Values estimated by a neural network for possibly hypothetical materials (not simulated directly):

When melt-quenched amorphous Si₆Sb₈S₈₆ is calculated with ML-HSE06 (remark: a learned potential made the glass), the estimated electronic gap not counting tail states is 2.8 eV.
When melt-quenched amorphous As₁₆Se₆₁S₂₃ is calculated with ML-HSE06 (remark: a learned potential made the glass), the estimated electronic gap not counting tail states is 2.3 eV.
When amorphous Ge35Si11Se48S6 is calculated with ML-HSE06 (remark: a learned potential made the glass), the estimated electronic gap not counting tail states is 2.1 eV.
When melt-quenched amorphous 58.2SiO₂-22.7Al₂O₃-12.1Sc₂O₃-7.1Y₂O₃ (mol%) is calculated with ML-HSE06 (remark: a learned potential made the glass), the estimated band gap Eg including band-tail states is 5.6 eV.
We ran ML-r²SCAN+D3 on melt-quenched amorphous As₂₉Ge₁₃Ga₉S₄₉ (remark: a learned potential made the glass) and found that its estimated electronic gap not counting tail states is 1.8 eV.
We ran ML-r²SCAN on melt-quenched amorphous 28.6Al₂O₃-23.5Ta₂O₅-16La₂O₃-31.9SiO₂ (mol%) (remark: a learned potential made the glass) and found that its estimated band gap Eg including band-tail states is 4.0 eV.
We ran ML-HSE06 on melt-quenched amorphous 62.6Ta₂O₅-37.4SiO₂ (mol%) (remark: a learned potential made the glass) and found that its estimated band gap Eg including band-tail states is 4.8 eV.
When melt-quenched amorphous Ge₃₆Sb₂₀Te₄₄ is calculated with ML-HSE06 (remark: a learned potential made the glass), the estimated electronic gap not counting tail states is 1.2 eV.
We ran ML-HSE06 on melt-quenched amorphous Sb₁₇S₉As₁₅Te₅₉ (remark: a learned potential made the glass) and found that its estimated electronic gap not counting tail states is 1.3 eV.
We ran ML-r²SCAN on amorphous Se74Sr26 oxynitride with 40% N (remark: a learned potential made the glass) and found that its estimated band gap Eg including band-tail states is 2.4 eV.
When melt-quenched amorphous Si₀.₆₉Ta₀.₃₁O₁.₂₁₆N₀.₆₂₆ is calculated with ML-HSE06 (remark: a learned potential made the glass), the estimated band gap Eg including band-tail states is 3.3 eV.
We ran ML-HSE06 on melt-quenched amorphous Sb₁₀Ga₁₅Te₇₅ (remark: a learned potential made the glass) and found that its estimated electronic gap not counting tail states is 1.2 eV.
We ran ML-HSE06 on melt-quenched amorphous Si₀.₈₇Sc₀.₁₃O₁.₆₈₅N₀.₁₆₇ (remark: a learned potential made the glass) and found that its estimated band gap Eg including band-tail states is 5.0 eV.
We ran ML-r²SCAN on melt-quenched amorphous 36.1Al₂O₃-27.9Y₂O₃-36.1SiO₂ (mol%) (remark: a learned potential made the glass) and found that its estimated band gap Eg including band-tail states is 4.4 eV.
When amorphous Si69Al31 oxide is calculated with ML-HSE06 (remark: a learned potential made the glass), the estimated band gap Eg including band-tail states is 5.9 eV.
When amorphous As55Se45 is calculated with ML-r²SCAN+D3 (remark: a learned potential made the glass), the estimated electronic gap not counting tail states is 1.6 eV.